Neural-network predictions for real and hypothetical materials (not simulated directly):

formula & symmetry & method & rms Fermi velocity [×10⁵ m/s] \\
\hline
monoclinic Ca2PtInO6 & P21/c & ML-r2SCAN & 1.08 \\